Estimates, from a fitted model

Columns: ML-estimated Debye temperature θ_D [K]; ML-estimated volume per atom [Å³]; ML-estimated enthalpy of formation [eV per atom]; ML-estimated room-temperature thermal conductivity [W/(m K)]
CeSi2SnPtW2, 288 18.2 -0.55 5.9
KSn2, 178 35 -0.26 1.6
YFe0.67Mn1.33Si2, 453 15.7 -0.61 10
hexagonal Ta0.05Nb0.95Se2 (P6_3/mmc), 224 22 -1.0 4.3
Nb0.3Zr0.7, 182 22 -0.05 13
Cs3EuB2O6, 228 18.6 -2.6 1.9
CaFeRu, 289 17.9 -0.01 12
LaIrSe, 202 23 -1.2 3.6
HgB2Se4, 219 20 -0.23 1.8
TiSiS4, 313 21 -1.1 2.3
Eu4Hf9Ge5C6, 326 17.6 -0.8 12
Ti0.95Zr0.05B1.97, 1175 8.7 -1.1 100
InScSi3, 377 18.7 -0.31 24
Lu2InNi2 (P4/mbm), 243 19.2 -0.55 25
NbPd2Pb, 145 17.1 -0.30 11
MnHfTaN3, 463 10.8 -1.3 12